# Properties predicted by machine learning for real and hypothetical materials (not calculations)

a-B₀.₄₆Si₀.₃₂Y₀.₂₂OxNy (N/(N+O) = 0.2) by ML-DFT (r2SCAN) (remark: a learned potential made the glass) → zero-frequency dielectric constant 7.7